(11-20) ordered Cd0.5Zn0.5Te surface (space group P3m1), from the bulk band edges
functional: ML-DFT-HSE06
IP: 5.58 eV

Si0.82Ta0.18O2.09 glass
functional: ML-DFT-r2SCAN
remark: a learned potential made the glass
formation energy: -2.92 eV atom⁻¹

TiAl(101) deposited on B-terminated ScB2(11−21) (aluminium diboride structure)
functional: ML-r²SCAN+rVV10
remark: this method failed a lab check
work of separation W_sep: 4.32 J m-2

Ba6Hf2V2Fe3As8 (space group Imma)
functional: ML-DFT-HSE06
predicted VBM–CBM gap: 0.00 eV

PdGeO4 (space group C2/m), Cl_O defect
functional: ML-r²SCAN+rVV10 with HSE06 band edges
remark: further charges may be stable
(-/0) charge transition level above the VBM: 3.00 eV

bilayer Mg3Ge2O5(OH)4 (group 185)
functional: ML-r²SCAN+rVV10
remark: this method failed a lab check
ideal work of separation: 0.348 J m-2

Pn-3m SiC2N4(111) covered by Fm-3m SrO(100)
functional: ML-r²SCAN+rVV10
remark: this method failed a lab check
work of separation W_sep: 1.28 J m-2

C9H13FS2O2 (space group P-1)
functional: ML-DFT-HSE06
predicted VBM–CBM gap: 4.36 eV

Mo64P5Se31 glass
functional: ML-r²SCAN+rVV10
remark: a learned potential made the glass
gravimetric density: 7.90 g/cm^3

Sc0.44Si0.35Y0.21O1.675 glass
functional: an ML model of a learned potential
specific mass: 3.65 g/cm^3

Re(0001) deposited on LaPO4(010) (monazite structure)
functional: ML-r²SCAN+rVV10
remark: this method failed a lab check
work of separation W_sep: 0.79 J m-2

Ga30Te49Zr21 glass
functional: ML-r²SCAN+rVV10
remark: a learned potential made the glass
gravimetric density: 5.65 g/cm^3

β-Al1.25In0.25Ga0.5O3/β-Al0.5Ga1.5O3 on β-Al0.75Ga1.25O3(001)
functional: an ML model of a dielectric-dependent hybrid + SOC
remark: this method failed a lab check
conduction-band edge of the second layer above that of the first layer: -0.24 eV

Rh(Pt) alloy at 400 K
functional: ML-DFT-r2SCAN
grain boundary segregation free energy: -0.23 eV

Sr2MgAg3Sn4 (space group P-4m2)
functional: ML-DFT-r2SCAN
compression modulus: 54 GPa

KTaO3/KSb0.5Ta0.5O3 heterojunction on LaScO3(001)
functional: an ML model of a dielectric-dependent hybrid + SOC
remark: this method failed a lab check
conduction-band edge of the second layer above that of the first layer: 0.65 eV

Ga0.38Hf0.22Al0.2In0.2O1.61 glass
functional: ML-r²SCAN+rVV10
remark: a learned potential made the glass
Young's modulus (Y): 125 GPa

amorphous Al46Ti31Nb23 oxide
functional: ML-DFT-r2SCAN
remark: a learned potential made the glass
static dielectric constant: 17.3

F-43m GaN(110) on Cmcm NiB(010)
functional: ML-r²SCAN+rVV10
remark: this method failed a lab check
work of separation W_sep: 1.96 J m-2

BaYCuTe3 (space group Cmcm)
functional: ML-DFT-r2SCAN
high-frequency relative permittivity: 8.1

(211) Be3CdSb8Te16 surface (space group Pm-3m)
functional: ML-DFT-r2SCAN
surface formation energy: 0.18 J m-2

Pnma Sr2Ge(100) covered by P4_12_12 TeO2(110)
functional: ML-r²SCAN+rVV10
remark: this method failed a lab check
work of separation W_sep: 2.71 J m-2

Hg2Cd3SeS4 (space group Imm2), (031) surface
functional: ML-DFT-r2SCAN
surface formation energy: 0.36 J m-2

α-Ga2O3(11-20)/Rh interface
functional: ML-r²SCAN with HSE06 band edges
remark: this method failed a lab check
n-type Schottky barrier: 1.23 eV

CuAuGaVCl4 (space group I-4), temperature: 300
functional: ML-r²SCAN+rVV10
average LTC at 300 K excluding isotope scattering, from r2SCAN Boltzmann transport calculations: 0.48 W/(m·K)

CdS0.4375Se0.5625/AlAs0.3125Sb0.6875 on GaSb(001)
functional: ML-HSE06 + SOC
remark: this method failed a lab check
valence-band edge of the first layer above that of the second layer: -1.19 eV

LaFeGe2O7 (space group P2_1/c)
functional: ML-DFT-HSE06
high-frequency relative permittivity: 3.70

Pr2AgMg4Ge3 (space group Fmmm)
functional: ML-DFT-HSE06
remark: 4f levels left out
predicted VBM–CBM gap: 0.00 eV

amorphous Ta51Mg49 at 2.061 g/cm³
functional: ML-r²SCAN+rVV10
remark: a learned potential made the glass
Young's modulus (Y): 75 GPa

(112) NaSc3O8 surface (space group C2/m), from the bulk band edges
functional: ML-r²SCAN+U
IP: 5.81 eV

Ba3InGa (space group Cmcm)
functional: ML-PBEsol + SOC
electrical resistivity at 300 K: 91 μΩ·cm

amorphous Ni70Cu24Cr6
functional: ML-DFT-r2SCAN
remark: a learned potential made the glass; the modulus is about 15% above a fully relaxed glass's
Young's modulus (Y): 118 GPa